{"formula": "amorphous Co58Fe20La14Pb8", "xc": "ML-DFT (r2SCAN)", "remark": "a learned potential made the glass", "per-atom formation energy [eV atom⁻¹]": 0.07}
{"formula": "MgO", "sg": "Fm-3m", "case": "Te on O's site, in the growth that favours it most", "xc": "ML-r2SCAN with HSE06 band edges", "remark": "further charges may be stable", "formation energy with the Fermi level at midgap [eV]": 5.96}
{"formula": "AlSb (aluminum antimonide)", "sg": "P6₃mc, No. 186", "case": "Mg_Al, Δμ at the growth limit of lowest defect ΔHf", "xc": "ML-r2SCAN+rVV10 with HSE06 band edges", "remark": "further charges may be stable", "formation energy with the Fermi level at midgap [eV]": 0.07}
{"formula": "Hf6ScGa2RePb2", "sg": "P-62m", "xc": "ML-DFT (r2SCAN)", "r2SCAN plasma frequency [eV]": 2.70}
{"formula": "RuTe₂ (ruthenium ditelluride)", "sg": "Pnnm, No. 58", "case": "F_Te, Δμ at the growth limit of lowest defect ΔHf", "xc": "ML-r2SCAN with HSE06 band edges", "remark": "further charges may be stable", "formation energy with the Fermi level at midgap [eV]": 2.21}
{"formula": "LiCuHgSiSe₄ (101) surface", "sg": "I-4, No. 82", "xc": "ML-DFT (r2SCAN)", "surface formation energy [J/m2]": 0.34}
{"formula": "SrBi₂Se₄ (01-18) surface", "sg": "R-3m, No. 166", "xc": "ML-DFT (PBEsol)", "ionization potential (IP) [eV]": 4.99}
{"formula": "BaCu2S2", "sg": "Pnma", "case": "neutral S vacancy, S-rich", "xc": "ML-r2SCANh", "formation energy E_f [eV]": 3.33}
{"formula": "amorphous Nb-Sn-Zr-O (cation ratio Nb:Sn:Zr = 42:41:17)", "xc": "ML-DFT (r2SCAN)", "remark": "a learned potential made the glass", "total dielectric constant (electronic + ionic)": 18.4}
{"formula": "MoO3", "sg": "P21/m", "case": "C on O's site", "xc": "ML-hybrid DFT (HSE06)", "remark": "further charges may be stable", "(0/+1) charge transition level above the VBM [eV]": 2.64}
{"formula": "CaBi₆O₄(PO₄)₄", "sg": "P-1, No. 2", "case": "Ca_Bi", "xc": "ML-DD-RSH-CAM", "remark": "further charges may be stable", "(−1/0) charge transition level above the VBM [eV]": 1.35}
{"formula": "Ba₂Dy₂Au₂O₇", "sg": "Cm, No. 8", "xc": "ML-HSE06 with spin-orbit coupling where it matters, over all directions", "conduction-band effective mass [m0]": 0.96}